ML estimates for possibly hypothetical materials

ML-r2SCAN+rVV10 run on V2P4Te13 (10-1) surface in P-1, from the bulk band edges finished: ionization energy = 4.99 eV
ML-HSE06 run on AuNbF10 (1-20) surface in P-1, from the bulk band edges finished: ionization energy = 11.31 eV
ML-HSE06 run on In32AsP31 in P-43m, (100) surface, from the bulk band edges finished: ionization energy = 5.18 eV
ML-r2SCAN run on KPdAuF6 (110) surface in P42nm, from the bulk band edges finished: ionization energy = 6.92 eV
ML-HSE06 run on La2Zr2O7 in C2/m, (010) surface, from the bulk band edges finished: ionization energy = 6.19 eV
ML-r2SCAN run on MgSiAs2 (001) surface in I-42d, from the bulk band edges finished: ionization energy = 5.59 eV
ML-r2SCAN run on Cr2TiO5 (001) surface in Cmcm, from the bulk band edges finished: ionization energy = 5.25 eV
ML-HSE06 run on La3Ta12Ti4BiO44 (110) surface in Cc, from the bulk band edges finished: ionization energy = 8.29 eV
ML-HSE06 run on Cu2ZnGeS4 (101) surface in I-42m, from the bulk band edges finished: ionization energy = 5.87 eV
ML-r2SCAN+U run on Ba2MnO4 (100) surface in I4/mmm, from the bulk band edges finished: ionization energy = 3.93 eV
ML-r2SCAN+rVV10 run on P2Se3 (201) surface in C2/m, from the bulk band edges finished: ionization energy = 5.22 eV
ML-HSE06 run on BiF3 (01-12) surface in R-3c, from the bulk band edges finished: ionization energy = 7.97 eV
ML-r2SCAN run on Sr3Sc2O5S (112) surface in P4/mmm, from the bulk band edges finished: ionization energy = 3.10 eV
ML-r2SCAN run on Cr2O3 (010) surface in C2/m, from the bulk band edges finished: ionization energy = 5.56 eV
ML-HSE06 run on MgCd2Se3 (310) surface in Cmc21, from the bulk band edges finished: ionization energy = 6.58 eV
ML-HSE06 run on Sc6Al2GaWN11 in P21/c, (010) surface, from the bulk band edges finished: ionization energy = 4.55 eV
ML-r2SCAN+U run on Sr3La2Zr4MoO16 (010) surface in Pna21, from the bulk band edges finished: ionization energy = 3.95 eV
ML-r2SCAN+rVV10 run on Ge3TeS2 in P21/m, (100) surface, from the bulk band edges finished: ionization energy = 4.47 eV
ML-HSE06 run on K2Co(SO3)2·4H2O in P21/c, (100) surface, from the bulk band edges finished: ionization energy = 6.27 eV
ML-HSE06 run on ZnSiSb2 in I-42d, (101) surface, from the bulk band edges finished: ionization energy = 4.47 eV
ML-r2SCAN+U run on Na4Mn2Si3O10 (001) surface in C2/c, from the bulk band edges finished: ionization energy = 4.45 eV
ML-r2SCAN run on Cs2LaSb4O12Cl (01-12) surface in R-3, from the bulk band edges finished: ionization energy = 6.90 eV
ML-r2SCAN run on Ba3Hf3Ga2P4N4 (201) surface in C2/m, from the bulk band edges finished: ionization energy = 3.55 eV
ML-HSE06 run on La3ScO6 (14-50) surface in R-3, from the bulk band edges finished: ionization energy = 5.16 eV